Task: estimate the ML-HSE06 result for lanthanum incorporated on the calcium sublattice in orthorhombic KCaF₃ (#62) (remark: further charges may be stable).
Answer: transition level above valence band (0/-1) 8.76 eV

Q: What does ML-r2SCAN+rVV10 with HSE06 band edges give for hydrogen at an interstitial site in In₂S₃ (#169) (remark: further charges may be stable)?
A: The transition level above valence band (0/-1) is 2.11 eV.